Machine-learning estimates for possibly hypothetical materials:

Formula	Theory	Remark	E$_{form}$ [eV atom⁻¹]
amorphous Na$_{0.56}$Si$_{0.44}$O$_{0.815}$N$_{0.23}$	ML-r²SCAN+rVV10	a learned potential made the glass	-2.26
amorphous Hf60Ta40 oxide	ML-r²SCAN+rVV10	a learned potential made the glass	-3.44
amorphous Ca73Si27 oxide	ML-r²SCAN+rVV10	a learned potential made the glass	-3.22
amorphous Mo72B16Te12	ML-DFT-r2SCAN	a learned potential made the glass	0.16
amorphous Co69Zr12Fe19	ML-DFT-r2SCAN	a learned potential made the glass	0.01
amorphous P58Nb42 oxide	ML-r²SCAN+rVV10	a learned potential made the glass	-2.51
amorphous Ta91Lu9 oxynitride with 57% N	ML-r²SCAN+rVV10	a learned potential made the glass	-2.08
amorphous Ge55Pb19La16Ti10 oxide	ML-r²SCAN+rVV10	a learned potential made the glass	-2.20
amorphous W$_{0.45}$Mg$_{0.45}$Zr$_{0.1}$O$_{1.797}$N$_{0.135}$	ML-r²SCAN+rVV10	a learned potential made the glass	-2.54
amorphous Pb56Ge44 oxide	ML-r²SCAN+rVV10	a learned potential made the glass	-1.56
amorphous Ir75Zr20Y5 oxynitride with 52% N	ML-r²SCAN+rVV10	a learned potential made the glass	-1.17
amorphous 71.8HfO$_2$·13.5Y$_2$O$_3$·8.3Nb$_2$O$_5$·6.4La$_2$O$_3$	ML-r²SCAN+rVV10	a learned potential made the glass	-3.67
amorphous 63.9In$_2$O$_3$·19.7SiO$_2$·11.5GeO$_2$·4.9HfO$_2$	ML-r²SCAN+rVV10	a learned potential made the glass	-2.01
amorphous Ta85Mo8Ga7 oxide	ML-r²SCAN+rVV10	a learned potential made the glass	-2.92
amorphous Al41Hf30Si19Ga10 oxide	ML-r²SCAN+rVV10	a learned potential made the glass	-3.21
amorphous 72.6SiO$_2$·16.6Al$_2$O$_3$·10.8P$_2$O$_5$	ML-r²SCAN+rVV10	a learned potential made the glass	-2.90
amorphous Al$_{26}$Ge$_{39}$Se$_{35}$	ML-r²SCAN+rVV10	a learned potential made the glass	-0.44
amorphous Bi51Pb35Ni14 oxide	ML-r²SCAN+rVV10	a learned potential made the glass	-1.25
amorphous Fe$_{45}$Co$_{43}$B$_{12}$	ML-DFT-r2SCAN	a learned potential made the glass	0.04
amorphous Zr$_6$Te$_{45}$Se$_{49}$	ML-r²SCAN+rVV10	a learned potential made the glass	-0.03
amorphous Fe$_{75}$Si$_{16}$Te$_9$	ML-DFT-r2SCAN	a learned potential made the glass	0.02
amorphous Zr41Cu32Al27 oxide	ML-r²SCAN+rVV10	a learned potential made the glass	-2.96
amorphous Zr$_{62}$La$_{12}$Cu$_{10}$N$_{16}$	ML-DFT-r2SCAN	a learned potential made the glass	-0.47
amorphous W$_{11}$Si$_{89}$	ML-DFT-r2SCAN	a learned potential made the glass	0.31
amorphous 65P$_2$O$_5$·28Nb$_2$O$_5$·7Ta$_2$O$_5$	ML-r²SCAN+rVV10	a learned potential made the glass	-2.46
amorphous Zr$_{0.57}$Al$_{0.17}$Ta$_{0.16}$La$_{0.1}$O$_{1.439}$N$_{0.337}$	ML-r²SCAN+rVV10	a learned potential made the glass	-3.13
amorphous Y25In7Te68	ML-r²SCAN+rVV10	a learned potential made the glass	-0.73
amorphous Si$_{0.56}$Y$_{0.44}$O$_{1.166}$N$_{0.41}$	ML-r²SCAN+rVV10	a learned potential made the glass	-2.86
amorphous Ti71Sc21B8 oxide	ML-r²SCAN+rVV10	a learned potential made the glass	-3.34
amorphous 65.1SiO$_2$·16.3B$_2$O$_3$·11.6MgO·7SrO	ML-r²SCAN+rVV10	a learned potential made the glass	-2.88
amorphous 24.2P$_2$O$_5$·23.4B$_2$O$_3$·43.8SiO$_2$·8.6Al$_2$O$_3$	ML-r²SCAN+rVV10	a learned potential made the glass	-2.64
amorphous Al$_{83}$In$_{11}$Ge$_6$	ML-r²SCAN+rVV10	a learned potential made the glass	0.04